Q: What does ML-r2SCAN with HSE06's shift give for amorphous S73Au27 oxide (remark: a learned potential made the glass; this method failed a lab check)?
A: The refractive index (633 nm) is 1.805.

Task: estimate the ML-r2SCAN with HSE06's shift result for glassy Sn–Sc–Si–O (17.9 at.% Sn, 10.5 at.% Sc, 6.7 at.% Si and 64.9 at.% O) (remark: a learned potential made the glass; this method failed a lab check).
Answer: refractive index (633 nm) 1.948

Q: What does ML-r2SCAN with HSE06's shift give for glassy Bi–Lu–O (34 at.% Bi, 6 at.% Lu and 60 at.% O) (remark: a learned potential made the glass; this method failed a lab check)?
A: The refractive index (633 nm) is 2.328.

Q: What does ML-r2SCAN with HSE06's shift give for glassy Si–Sr–Sc–O (18.1 at.% Si, 11.2 at.% Sr, 9.3 at.% Sc and 61.4 at.% O) (remark: a learned potential made the glass; this method failed a lab check)?
A: The refractive index (633 nm) is 1.700.

Q: What does ML-r2SCAN with HSE06's shift give for amorphous Y86Tm10Si4 oxide (remark: a learned potential made the glass; this method failed a lab check)?
A: The refractive index (633 nm) is 1.972.

Q: What does ML-r2SCAN with HSE06's shift give for glassy W–Sc–O–N (19.9 at.% W, 13.3 at.% Sc, 40.7 at.% O and 26 at.% N) (remark: a learned potential made the glass; this method failed a lab check)?
A: The refractive index (633 nm) is 2.365.

Task: estimate the ML-r2SCAN with HSE06's shift result for glassy Si–Zr–O (21 at.% Si, 12.3 at.% Zr and 66.7 at.% O) (remark: a learned potential made the glass; this method failed a lab check).
Answer: refractive index (633 nm) 1.704

Q: What does ML-r2SCAN with HSE06's shift give for glassy La–Ti–Hf–O (15.1 at.% La, 12.2 at.% Ti, 8.6 at.% Hf and 64.2 at.% O) (remark: a learned potential made the glass; this method failed a lab check)?
A: The refractive index (633 nm) is 2.131.

Q: What does ML-r2SCAN with HSE06's shift give for amorphous Nb78B22 oxide (remark: a learned potential made the glass; this method failed a lab check)?
A: The refractive index (633 nm) is 2.037.

Task: estimate the ML-r2SCAN with HSE06's shift result for glassy Si–Al–Na–Zr–O (18.7 at.% Si, 8.4 at.% Al, 6.9 at.% Na, 4.2 at.% Zr and 61.8 at.% O) (remark: a learned potential made the glass; this method failed a lab check).
Answer: refractive index (633 nm) 1.574

Task: estimate the ML-r2SCAN with HSE06's shift result for glassy Zr–W–O (24.2 at.% Zr, 6.8 at.% W and 68.9 at.% O) (remark: a learned potential made the glass; this method failed a lab check).
Answer: refractive index (633 nm) 2.147

Q: What does ML-r2SCAN with HSE06's shift give for amorphous In92Sn8 oxide (remark: a learned potential made the glass; this method failed a lab check)?
A: The refractive index (633 nm) is 2.157.